Estimates, from a fitted model

For each compound: ML-estimated χ [eV]; ML-estimated atomic volume Ω [Å³]; ML-estimated bulk modulus [GPa]; ML-estimated band-gap energy [eV]; ML-estimated formation enthalpy [eV per atom]
SnP₃H₆CN (Pc, no. 7) 3.24 13.93 11.9 2.5 -0.03
CsLi₂Sb 1.69 30.4 16.5 1.4 -0.64
SH₂C₂N₃Br 3.34 13.99 11.7 3.4 0.23
Ir₀.₅₃₆Al₀.₁₃₄Se₂ 4.55 21.9 55 1.1 -0.42
C₃Ga₄ 3.18 12.69 141 1.6 0.16
Cd₀.₉Mn₀.₁H₄C₂IN₅ 3.22 13.93 19.0 3.1 -0.06
EuSiSnH₆Cl₃ (Pc, no. 7) 3.14 17.44 16.9 2.7 -0.76
SnH₅CO₃N₂ (Amm2, no. 38) 2.91 9.99 20.9 4.2 -0.77
Sr₀.₉Mg₀.₁O 0.22 16.22 98 5.6 -3.1
CH₅N₂Sn₀.₈Fe₀.₂Br₃ 3.91 17.18 11.3 2.2 -0.42
NaBaAs 1.94 30.0 33.7 1.1 -1.0
Sr₂SnO₃ 1.71 17.94 58 2.7 -2.6
Ag₀.₂Na₀.₈Cl 1.77 22.6 26.7 5.0 -1.8
CdH₄In₂IN₅ 3.48 14.50 39.9 2.4 -0.06
indium trichloride (InCl₃) (C2/m, no. 12) 4.23 26.6 13.5 5.2 -1.4
TeSnAs₄Se₆ 4.48 25.2 36.0 1.0 -0.19
Zn₀.₆₅Ni₀.₃₅O 3.00 9.83 174 3.4 -1.6
Rb₁.₉₇N₀.₀₃F₀.₄₈PtCl₆ 4.51 26.8 14.0 2.0 -1.4
Zn₁.₃Sn₀.₇N₂ 4.32 12.77 140 1.4 -0.14
BaH₅N₂TeCl₃ 2.83 16.98 18.1 3.2 -0.9
Rh₀.₀₀₆₇Ir₀.₆₆₃₃Se₂ 4.60 19.68 99 0.63 -0.39
RbBiC₄O₄N₄ 2.44 14.80 25.9 3.7 -0.64
H8C2S2BrN4Cl3 2.93 14.06 10.5 3.9 -0.18
RbB₁₅ (Imma, no. 74) 3.09 8.67 167 1.0 -0.11